However they are worded, all statements below give machine-learned estimates of the named method's results, not calculations or measurements. Some random noise has been added.

For the pairing energy (neutral pair from neutral constituents, energy released on pairing) for the v_{O}-v_{O} complex in rutile titanium(IV) oxide (P4_2/mnm), the ML-HSE06 value is about -0.7 eV.
The table lists the ML-HSE06 capture energy (drop in energy on adding one neutral interstitial to the neutral cluster) for the defect in germanium made by adding the S_i defect to a cluster of one In substituted next to a vacancy as 3.2 eV.
The predicted complex binding energy (neutral pair from neutral constituents, > 0 is attractive) for a Br-on-S substitution paired with a Nb-on-Zn substitution in cubic zinc sulfide, using ML-HSE06, is 0.40 eV.
Q: What is the ML-HSE06 binding energy of the complex (neutral defects, > 0 is attractive) for an interstitial carbon atom complexed with platinum substituting for gallium in beta-gallium oxide (C2/m, no. 12)? A: about 0.64 eV.
If ML-HSE06 is used for Br incorporated on the O sublattice complexed with a native O interstitial in α-quartz germanium dioxide (P3$_{1}$21), the resulting E$_{bind}$ (positive = bound) for neutral defects is 2.5 eV.
ML-HSE06 | interstitial Cl next to interstitial vanadium in diamond cubic Si (Fd-3m) | pair binding energy for neutral defects (positive = bound) | 0.4 eV
For the binding energy (neutral pair relative to its separate neutral parts, positive if bound) for the F adatom immediately neighbouring one Sb atom in place of a host W atom in ML WS2, the ML-HSE06 value is 0.6 eV.
The binding energy Eb (positive means attraction) for neutral pair from neutral constituents obtained with ML-HSE06 for a La–vacancy defect pair (La_Ge–v_Ge) in Ge is about 2.8 eV.
What does ML-r2SCAN give for the separation energy per unit area (after relaxation, impurity kept on the side that minimizes the energy) of Ir(001) on TiN(001) (rock salt structure) with 3.7 atoms/nm² of Zr trapped beneath the film (remark: not checked against measurements)? 1.4 J m⁻².
